Calculated results with some random noise added

The vacancy-yttrium pair (V_O–Y_Hf) in m-hafnium dioxide was studied in approximate HSE, where its binding energy (positive if they attract) (Y_Hf(-1) + v_O(-1) → Y_Hf–v_O(-2)) equals -0.19 eV.
Within approximate HSE, the tantalum-strontium pair (Ta_Hf–Sr_Hf) in HfZrO4 (hafnium zirconate) [Pc] (ordered alloy phase) (remark: Sr_Hf–Ta_Hf(-6) can rearrange into a lower defect; some electrons of Sr_Hf–Ta_Hf(-6) may be the host's own; Sr_Hf–Ta_Hf(-6) may not be converged; some electrons of Ta_Hf(-4) may be the host's own) is found to have a binding energy (positive if they attract) (Sr_Hf(-2) + Ta_Hf(-4) → Sr_Hf–Ta_Hf(-6)) of -0.38 eV.
Within approximate HSE, the magnesium-carbon pair (Mg_Ga–C_O) in β-gallia [C2/m] is found to have a binding energy (positive if they attract) (between neutral defects) of 1.29 eV.
Within approximate HSE, the vacancy-silicon pair (V_O–Si_Al) in α-aluminium oxide [R-3c] (remark: Si_Al–v_O can rearrange into a lower defect) is found to have a binding energy (positive if they attract) (Si_Al(+1) + v_O(0) → Si_Al–v_O(+1)) of 0.24 eV.
Within approximate HSE, the hafnium-carbon pair (Hf_Si–C_O) in quartz (silicon dioxide) [P3221] (remark: C_O–Hf_Si(+4) can rearrange into a lower defect; C_O–Hf_Si(+4) has rearranged away from the named sites; C_O–Hf_Si(+4) may not be converged; the host may rearrange around C_O–Hf_Si(+4)) is found to have a binding energy (positive if they attract) (C_O(+2) + Hf_Si(0) + 2 h⁺ → C_O–Hf_Si(+4)) of 2.79 eV.
Within approximate HSE, the sodium-indium pair (Na_i–In_Si) in c-elemental silicon is found to have a binding energy (positive if they attract) (Fermi level at the conduction band's bottom) of 0.75 eV.
F on O's site next to Sr on Zr's site in monoclinic ZrO2 [P21/c] was studied in approximate HSE (remark: the host may rearrange around Sr_Zr(0)), where its binding energy (positive if they attract) (between neutral defects) equals 4.24 eV.
Within approximate HSE, the scandium-chlorine pair (Sc_Si–Cl_C) in 4H-carborundum is found to have a binding energy (positive if they attract) (Cl_C(-1) + Sc_Si(-1) → Cl_C–Sc_Si(-2)) of 1.31 eV.
Ge on Ga's site next to Sn on Ga's site in wurtzite GaN [P63mc] was studied in approximate HSE, where its binding energy (positive if they attract) (between neutral defects) equals -1.1 eV.
N on C's site next to Si on C's site in C [Fd-3m] was studied in approximate HSE, where its binding energy (positive if they attract) (between neutral defects) equals 0.92 eV.
Within approximate HSE, Hf on In's site next to Zr on In's site in bixbyite In2O3 [Ia-3] is found to have a binding energy (positive if they attract) (Hf_In(+1) + Zr_In(+1) → Hf_In–Zr_In(+2)) of -0.01 eV.